Rough figures, taken from calculations and perturbed at random

Q: What does approximate HSE06 give for He in interstitial configuration carrying total charge 0 in 4H-SiC?
A: The migration energy (within the (0 0 1) plane) is 2.42 eV.